1. melt-quenched amorphous silicon yttrium oxynitride (Y/(Si+Y) = 0.39, N/(N+O) = 0.25): ML-r2SCAN+rVV10 (remark: a learned potential made the glass) density 3.77 g/cm³
2. melt-quenched amorphous Zr0.82Sn0.18Ox: ML-r2SCAN+rVV10 (remark: a learned potential made the glass) density 5.69 g/cm³